Formula, Space group, Functional, Reflectance below the gap
CaMg4Ti6O14, P-1, ML-HSE06 hybrid DFT, 0.12
trigonal Cr1 Cs1 K1 O4, P31c, ML-r2SCAN meta-GGA, 0.060